Machine-learning estimates, not calculations

[ML-predicted r2SCAN+rVV10] Nb2Se3(10-1) on top of BaNiF6(10-10) (remark: this method failed a lab check: work of separation): interface separation energy = 0.65 J m⁻²
[ML-predicted r2SCAN+rVV10] PdCoO2(0001) on top of NdHg(111): interface separation energy = 4.2 J m⁻²